Properties predicted by machine learning for real and hypothetical materials (not calculations):

[an ML model of the study of a defect (r²SCAN+rVV10, against HSE06's band edges)] PdSm₂O₄ [P2₁/c], Li interstitial (remark: further charges may be stable): ΔHf of the defect at EF = E_VBM + Eg/2 in its most favorable growth limit = 1.70 eV
[ML-r²SCAN] Cd₄Eu₂C₃₂F₇ [P4mm]: bulk modulus B0 = 103 GPa